These notes report only estimates from a machine-learned model of what the named methods would give, not calculations or measurements. Some random noise has been added.

For the dopant-decorated vacancy C2Sn2V in silicon, ML-estimated HSE06 gives the cluster binding energy (isolated neutral vacancy and dopants minus the neutral cluster) as 2.7 eV.
Estimated binding energy (cost of moving the two defects far apart, all species neutral) for a defect pair in silicon with interstitial Na next to a monovacancy (ML-estimated HSE06): about 1.9 eV.
We consider a pair of adjacent defects in SiGe comprising the F interstitial and the Al_Ge substitutional defect (remark: all defects neutral), for which the ML-estimated HSE06 defect-pair binding energy is about 1.11 eV.
For reference, the ML-estimated HSE06 complex binding energy (sum of the two neutral formation energies minus that of the neutral pair) for the 1NN complex of a single Pd atom replacing Ge with substitutional Ru on the Ge site in germanium is 0.1 eV.
Method: ML-estimated HSE06; property: pair binding energy (energy of the isolated neutral defects minus that of the neutral pair); structure: the Hf_i defect with substitutional W as its nearest neighbour in silicon; value: about 2.43 eV.
